Machine-learning estimates, not calculations

film of hexagonal Ti2AlN(0001) on orthorhombic KCuO2(010); surrogate r2SCAN+rVV10 (remark: this method failed a lab check: work of separation); work of separation 0.52 J/m²